## film of a-Sc0.5Pr0.5O1.09N0.27 on 4H-SiC
ML-r2SCAN with hybrid band edges results
remark: a learned potential made the glass; this method failed a lab check; 4f levels left out
electron barrier: 0.06 eV

## film of a-Al0.9Si0.1O1.13P0.28 on GaN
ML-r2SCAN with hybrid band edges results
remark: a learned potential made the glass; this method failed a lab check
electron barrier: 2.67 eV

## amorphous Hf1O1.71N0.19 on Si
ML-r2SCAN with hybrid band edges results
remark: a learned potential made the glass; this method failed a lab check
electron barrier: 1.36 eV

## film of a-Ta0.8Sr0.2O2.2 on GaN
ML-r2SCAN with hybrid band edges results
remark: a learned potential made the glass; this method failed a lab check
electron barrier: 1.54 eV

## amorphous Zr0.9Al0.1O1.95 on 4H-SiC
ML-r2SCAN with hybrid band edges results
remark: a learned potential made the glass; this method failed a lab check
electron barrier: 0.41 eV

## amorphous Si0.6La0.4O1.8 on monolayer MoTe2
ML-r2SCAN with hybrid band edges results
remark: a learned potential made the glass; this method failed a lab check
electron barrier: 2.56 eV

## amorphous Ga0.7Nb0.3O1.8 on InAs
ML-r2SCAN with hybrid band edges results
remark: a learned potential made the glass; this method failed a lab check
electron barrier: 2.26 eV

## film of a-Nb0.8Mg0.2O1.89N0.21 on GaN
ML-r2SCAN with hybrid band edges results
remark: a learned potential made the glass; this method failed a lab check
electron barrier: 0.72 eV

## film of a-Si0.7Sn0.3O2 on Si
ML-r2SCAN with hybrid band edges results
remark: a learned potential made the glass; this method failed a lab check
electron barrier: 0.90 eV

## amorphous La0.7Si0.3O1.65 on GaN
ML-r2SCAN with hybrid band edges results
remark: a learned potential made the glass; this method failed a lab check
electron barrier: 2.35 eV

## film of a-SiO1.22N0.52 on GaSb
ML-r2SCAN with hybrid band edges results
remark: a learned potential made the glass; this method failed a lab check
electron barrier: 3.42 eV

## film of a-HfO1.22Ti0.52 on 4H-SiC
ML-r2SCAN with hybrid band edges results
remark: a learned potential made the glass; this method failed a lab check
electron barrier: 0.05 eV

## film of a-Si0.6Hf0.4O2 on Si3Ge
ML-r2SCAN with hybrid band edges results
remark: a learned potential made the glass; this method failed a lab check
electron barrier: 2.58 eV

## amorphous Si0.6Zn0.4O1.6 on Si
ML-r2SCAN with hybrid band edges results
remark: a learned potential made the glass; this method failed a lab check
electron barrier: 1.30 eV

## film of a-Ho0.9Al0.1O1.09N0.27 on GaAs
ML-r2SCAN with hybrid band edges results
remark: a learned potential made the glass; this method failed a lab check; 4f levels left out
electron barrier: 1.54 eV

## film of a-Ta2Si2O9 on GaP
ML-r2SCAN with hybrid band edges results
remark: a learned potential made the glass; this method failed a lab check
electron barrier: 1.21 eV

## amorphous HfO2 on InGaSb2
ML-r2SCAN with hybrid band edges results
remark: a learned potential made the glass; this method failed a lab check
electron barrier: 2.96 eV

## film of a-Ge0.6Mg0.4O1.37N0.15 on In2AsP
ML-r2SCAN with hybrid band edges results
remark: a learned potential made the glass; this method failed a lab check
electron barrier: 1.88 eV

## film of a-Hf0.9Al0.1O1.95 on 1L-WSe2
ML-r2SCAN with hybrid band edges results
remark: a learned potential made the glass; this method failed a lab check
electron barrier: 1.54 eV

## film of a-Al0.7Ga0.3O1.5 on 1L-MoS2
ML-r2SCAN with hybrid band edges results
remark: a learned potential made the glass; this method failed a lab check
electron barrier: 1.40 eV

## film of a-Hf0.7Si0.3O2 on GaAs
ML-r2SCAN with hybrid band edges results
remark: a learned potential made the glass; this method failed a lab check
electron barrier: 2.51 eV

## film of a-Ti0.9Sr0.1O1.9 on InAlAs2
ML-r2SCAN with hybrid band edges results
remark: a learned potential made the glass; this method failed a lab check
electron barrier: 0.52 eV

## film of a-Hf0.8Ga0.2O1.9 on InP
ML-r2SCAN with hybrid band edges results
remark: a learned potential made the glass; this method failed a lab check
electron barrier: 2.44 eV

## film of a-Ta0.6Al0.4O2.1 on InP
ML-r2SCAN with hybrid band edges results
remark: a learned potential made the glass; this method failed a lab check
electron barrier: 2.29 eV